Estimates, from a fitted model

For each compound: ML-estimated energy of formation [eV/atom]; ML-estimated mean atomic volume [Å³]; ML-estimated Debye temperature [kelvin]; ML-estimated bulk modulus [GPa]; ML-estimated highest optical phonon frequency [cm⁻¹]
CuAgTeF is -0.72, 18.4, 155, 52, 285
TbH<sub>3</sub> (space group P-3c1) is -0.62, 9.8, 425, 85, 1542
NbCs3Te4 is -1.0, 46, 100, 11.9, 246
In<sub>7</sub>S<sub>3</sub> is -0.37, 25, 193, 38.2, 233
NNa is -0.09, 14.6, 387, 31.9, 1283
YRu<sub>2</sub> is -0.26, 17.7, 263, 174, 269
CaSiAlHO4 is -2.9, 11.2, 614, 94, 1737
Ce<sub>2</sub>SeO<sub>2</sub> is -3.4, 19.8, 313, 93, 355
Cs2Zr2SnF14 is -3.5, 17.7, 224, 20.1, 668
NbSb<sub>3</sub> is -0.28, 24, 302, 93, 236
VSb is -0.22, 18.9, 303, 84, 249
MnGaO<sub>3</sub> is -2.1, 10.3, 553, 201, 709
Ti<sub>3</sub>Si is -0.52, 15.9, 436, 127, 362
ScMg<sub>2</sub> is -0.10, 23, 392, 51, 278
Ge<sub>6</sub>Fe is 0.01, 17.4, 358, 93, 281
NaZnO2 is -1.6, 12.3, 414, 74, 678
TaSbF10 is -2.8, 15.3, 214, 14.2, 826
Yb<sub>5</sub>Al<sub>3</sub> is -0.35, 28, 197, 39.4, 227
Ni<sub>3</sub>Ge<sub>2</sub> is -0.32, 12.6, 384, 166, 309
SbBr<sub>4</sub> is -0.54, 36, 111, 9.5, 263
LaTbCo<sub>2</sub>O<sub>6</sub> is -2.6, 10.8, 465, 168, 692
Sb<sub>1.05</sub>P<sub>0.95</sub> is -0.03, 24, 250, 42.4, 302
Dy3Si9Ni4Sn2 is -0.56, 16.9, 401, 113, 396
Sc<sub>4</sub>Si<sub>7</sub> is -0.61, 16.4, 586, 101, 423
MoBa<sub>2</sub>O<sub>5</sub> is -2.8, 15.9, 313, 64, 870
SrICl (space group P4/nmm) is -2.4, 32, 182, 30.6, 191
Rb<sub>3</sub>GaH<sub>6</sub> is -0.27, 19.2, 211, 13.2, 1666
Sr<sub>4.99</sub>Ca<sub>0.01</sub>Bi<sub>14</sub>O<sub>26</sub> is -1.7, 17.5, 224, 40.0, 635
Sm<sub>2</sub>Ge<sub>2</sub>O<sub>7</sub> is -2.9, 13.2, 439, 139, 862
AlH<sub>3</sub>N<sub>2</sub> is -0.64, 9.7, 549, 29.5, 3223
LaBAs<sub>2</sub>O<sub>6</sub> is -2.4, 13.7, 354, 73, 1093
Co5Sb3 is -0.12, 15.1, 319, 133, 287